* SrMnF5 [Pca2_1]: ML-r²SCAN estimated energy band gap 1.67 eV